# Surrogate-model predictions for known or invented materials

Compound  Symmetry  Functional  Remark  Predicted direct gap Eg^dir [eV]
trigonal BaCrSbO6  #149  ML-HSE06 hybrid DFT  -  2.50
trigonal Ba2SrMgTa2O9  #164  ML-HSE06 hybrid DFT  -  4.97
trigonal NaMgNiAtO6  #149  ML-r2SCAN+U  -  1.34
monoclinic Mg3SiB20  #5  ML-HSE06 hybrid DFT  -  2.08
Dy5Al3O12  Ia-3d  ML-r2SCAN meta-GGA  4f levels left out  4.68
orthorhombic Rb5InO2(OH)2  #62  ML-HSE06 hybrid DFT  -  3.70
trigonal SrMoCl6  #149  ML-HSE06 hybrid DFT  -  1.48
monoclinic CdGa4Sb4Se  #8  ML-HSE06 hybrid DFT  -  0.79